# Learned estimates of DFT results for possibly hypothetical materials

According to ML-r2SCAN+rVV10, La2SnSi2 (P4/mbm) has a compression modulus of 68 GPa. At the ML-r2SCAN+rVV10 level, the (102) surface plane of BiAsS₃ (Pnma) shows an E_surf of 0.30 J/m^2. According to ML-r2SCAN+U and HSE06, NaFe(SO₄)F·2H₂O (P2₁/m) has a static dielectric constant κ of 6.8. According to ML-r2SCAN+rVV10, Pm-3n V3Si(100) on R-3m Pt2Te3(0001) (remark: this method failed a lab check) has a work of separation per unit area of 1.97 J/m^2. At the ML model of a dielectric-dependent hybrid with spin–orbit coupling level, lead zirconate/bismuth scandate (substrate: Ba₀.₅Sr₀.₅ZrO₃(001)) (remark: this method failed a lab check) shows a conduction band offset Ec(second layer) − Ec(first layer) of -0.16 eV. According to ML-DFT (r2SCAN), CaScO₃ (C2/m) has a ΔEf of -3.16 eV atom⁻¹. According to ML-DFT (r2SCAN), Pt2Ge (Pnma) has a bulk resistivity at room temperature of 25.1 uOhm cm. According to an ML model of the study of a defect (r2SCAN, against HSE06's band edges), interstitial O in Y3IrAu2Se4O17 (R-3) (remark: further charges may be stable) has a defect formation energy E_f (EF at midgap, most favorable chemical potentials) of 0.50 eV. According to ML-HSE06 with spin–orbit coupling, CdS/Zn0.3125Cd0.1875Mg0.5Se on In0.2Ga0.8As(001) (remark: this method failed a lab check) has a valence band offset Ev(first layer) − Ev(second layer) of -0.25 eV. At the ML-r2SCAN+rVV10 level, La2YB3N6 (P-1) shows an estimated Eg of 2.52 eV. According to ML-r2SCAN with HSE06 band edges, the ScPd₃–O-terminated diamond(100) interface (remark: this method failed a lab check) has an Ec − EF at the interface of 3.59 eV. According to ML-DFT (r2SCAN), Ba₃Mg₂ (R3̄) has an average linear thermal expansion coefficient at 300 K of 22.2 ppm/K. According to ML-DFT (r2SCAN), Ho₂RhGe₂ (C2/m) has a ħω_p of 2.72 eV. According to ML-r2SCAN on a learned potential's paths, V_Pd migration in Ni₄Pd₂Pt₂Rh (Pmmn) (path: the easiest) has an activation energy for migration of 1.06 eV. According to ML-r2SCAN+rVV10 with HSE06 band edges, the silver(001)/silica(0001) (quartz type) interface has an Ec − EF at the interface of 1.93 eV. At the ML-PBEsol+U level, CaGe3O8 (Cmce) (remark: without LO-TO splitting) shows a maximum zone-center phonon frequency (no LO-TO splitting) of 915 cm⁻¹.